Machine-learning estimates, not calculations

ML-r²SCAN+rVV10 predicts that Pm-3n V3Sn(110) grown on Pm-3m VTc(110) has a work of separation of 5.31 J/m².
ML-r²SCAN+rVV10 predicts that Pn-3m SiC2N4(100) grown on Pm-3m BaZrO3(100) has a work of separation of 1.09 J/m².
ML-r²SCAN+rVV10 gives P63/mmc ZrNi3(0001) on Fd-3m YIr2(111) a work of separation of 4.24 J/m².
ML-r²SCAN+rVV10 gives Mg(0001) on M′-fergusonite-structured YTaO4(010) (remark: this method failed a lab check: a work of adhesion's change between two substrates) a work of separation of 0.66 J/m².
ML-r²SCAN+rVV10 predicts that P-3m1 Ta2C(01-11) grown on P21/m ZrSe3(001) (remark: this method failed a lab check: work of separation) has a work of separation of 1.67 J/m².
ML-r²SCAN+rVV10 predicts that Fm-3m CdF2(111) grown on F-43m CdTe(110) has a work of separation of 0.33 J/m².
ML-r²SCAN+rVV10 gives I41md TaAs(103) grown on R-3 Pd20Te7(11-20) a work of separation of 1.92 J/m².
ML-r²SCAN+rVV10 predicts that F-43m NiMnSb(111) grown on Pm-3m LaPb3(111) has a work of separation of 1.96 J/m².
ML-r²SCAN+rVV10 gives Cmcm NbB(010) grown on Pbcn Mo2C(111) a work of separation of 4.85 J/m².
ML-r²SCAN+rVV10 predicts that Fm-3m Ir(111) grown on Fm-3m Rb2O(110) (remark: this method failed a lab check: work of separation) has a work of separation of 1.03 J/m².
ML-r²SCAN+rVV10 gives Zr(0001) on SnO2(101) (rutile structure) (remark: this method failed a lab check: a work of adhesion's change between two substrates) a work of separation of 6.05 J/m².
ML-r²SCAN+rVV10 gives Sr(001) on Ta-ended TaN(10−11) (tungsten carbide structure) (remark: this method has passed no lab check, and failed one on pairs that react) a work of separation of 1.83 J/m².
ML-r²SCAN+rVV10 gives P63/mmc Ti2InN(0001) grown on I-42d ZnSiAs2(110) (remark: this method failed a lab check: work of separation) a work of separation of 3.22 J/m².
ML-r²SCAN+rVV10 gives Fm-3m Cu(111) grown on P-421c Pd4Se(110) a work of separation of 3.28 J/m².
ML-r²SCAN+rVV10 predicts that Fm-3m Ar(100) grown on C2221 Y3TaO7(010) has a work of separation of 0.17 J/m².
ML-r²SCAN+rVV10 gives P63/mmc La(0001) grown on Pnma SrCaSi(101) (remark: this method failed a lab check: work of separation) a work of separation of 1.44 J/m².